README: all listed values are machine-learned estimates of what the stated method would give and should not be cited as calculations or measurements. Some random noise has been added.

We consider Bi occupying one W site with In occupying one W site as its nearest neighbour in bulk 2H-WS2, for which the surrogate HSE06 neutral binding energy (referenced to the two isolated neutral defects, positive if pairing is favoured) is 0.8 eV.
Entry for substitutional Hf on the Ge site adjacent to interstitial C in rutile GeO2: surrogate HSE06 binding energy (energy released when two neutral defects form a neutral pair) = 0.03 eV.
For a pair of adjacent defects in HfO2 (Pca21) comprising the Bi-on-O substitution and an interstitial Mn atom, we find the surrogate HSE06 binding energy (neutral pair relative to its separate neutral parts, positive if bound) to be about 3.2 eV.
The pair binding energy (energy of the isolated neutral defects minus that of the neutral pair) for interstitial B and the Mo-on-N substitution on neighbouring sites in Si2N2O (Cmc21), according to surrogate HSE06, is 5.9 eV.
The surrogate HSE06 number for the complex binding energy (sum of the two neutral formation energies minus that of the neutral pair) of S at an interstitial site directly beside As on the N sublattice in AlN is 1.0 eV.
The predicted binding energy (neutral pair relative to its separate neutral parts, positive if bound) for the Cu_i defect paired with a vacancy on the Be sublattice at nearest-neighbour distance in wurtzite BeO, using surrogate HSE06, is 11.0 eV.
For the Al_i defect captured by the O monovacancy in Al2O3 (C2/m), surrogate HSE06 gives the pairing energy (isolated neutral defects minus neutral pair, positive if bound) as 2.8 eV.
Density functional theory with surrogate HSE06 puts the pair binding strength (energy by which the neutral pair lies below its separate neutral constituents) for the Ag_i defect adjacent to La on the Mg sublattice in rock-salt MgO at about 0.67 eV.
System: a complex of the Cr_In substitutional defect and an empty In lattice site at nearest-neighbour separation in InGaZnO4; functional: surrogate HSE06; pair binding energy (energy of the isolated neutral defects minus that of the neutral pair): 1.93 eV.
Checked the surrogate HSE06 pairing energy (isolated neutral defects minus neutral pair, positive if bound) for substitutional In on the Si site and the Br_C substitutional defect in adjacent positions in the 3C-SiC lattice and got about 3.0 eV.
Based on surrogate HSE06, the association energy (energy released on pairing, with all species neutral) for the nearest-neighbour configuration of C at a site normally held by O and the Mo interstitial in orthorhombic Si2N2O is estimated at about 5.7 eV.
If you need the association energy (energy released on pairing, with all species neutral) for a complex of N occupying one C site and a single Na interstitial at nearest-neighbour separation in 4H-SiC, surrogate HSE06 gives 1.27 eV.
